BaHfWO6 [P-31c], Ba migration by the interstitial mechanism, charge: 2, path: the easiest by ML-r2SCAN on a learned potential's paths -> migration energy 0.7 eV
Al4Hf3Sn2O16 [C2/m] by ML-HSE06 hybrid DFT -> predicted band gap Eg 5.1 eV
Ca0.5Pb0.5HfO3–K0.5Na0.5Ta0.75Nb0.25O3 heterointerface, strained to LaScO3 (001) by an ML model of a dielectric-dependent hybrid with spin–orbit coupling (remark: this method failed a lab check) -> valence band offset (Ca0.5Pb0.5HfO3 relative to K0.5Na0.5Ta0.75Nb0.25O3) 0.9 eV
HoMg (100)/Cu6Sn5 (100) interface, fit 2 by ML-r2SCAN+rVV10 (remark: this method failed a lab check) -> interfacial work of separation 2.9 J/m2
La4Th2V4TeN12 [P2_1/c], N on the Th site (N_Th) by ML-DD-RSH-CAM (remark: further charges may be stable) -> (0/+) level relative to the valence band maximum 0.6 eV
double perovskite Ba2ZnWO6, (100) face by ML-r2SCAN+rVV10 -> ionisation energy 4.1 eV
FeS [P6_3/mmc], (10-11) face by ML-r2SCAN+rVV10 -> work function Φ 4.8 eV
CdSe–ZnS0.375Te0.625 heterointerface, strained to Ge (110) by ML-HSE06 with spin–orbit coupling (remark: this method failed a lab check) -> valence band offset (CdSe relative to ZnS0.375Te0.625) -0.4 eV
non-crystalline SiMgYOxNy (Si:Mg:Y = 48:33:19, O:N = 84:16) by ML-r2SCAN meta-GGA (remark: a learned potential made the glass) -> form. energy -2.8 eV per atom
Rb10Sr3Sn2Bi4P2S2 [P2_1/c], temperature: 300 by ML-r2SCAN+rVV10 -> Tr(κL)/3 of the isotopically pure material at 300 K (BTE, r2SCAN functional) 0.3 W m⁻¹ K⁻¹
Co2Si on an O-terminated diamond (111) substrate by ML-r2SCAN meta-GGA -> interface energy -3.0 J/m2
K3Na(SO4)2 [P-3m1], (0001) surface, from the bulk band edges by ML-HSE06 hybrid DFT -> ionisation energy 6.3 eV